crystal; space group; case; theory; remark; result
tetragonal BaMoO4; #88; (114) surface; ML-r2SCAN+U; -; specific surface energy 0.51 J/m2
trigonal MgZn7Si15Hg7As30; #164; (10-10) surface; ML-r2SCAN; -; specific surface energy 0.62 J/m2
amorphous As8Sb17Se75; -; -; ML-r2SCAN; a learned potential made the glass; ε(0) 16.3
amorphous Si0.63Al0.37O1.815; -; -; an ML model of a learned potential; -; density 2.36 g/cc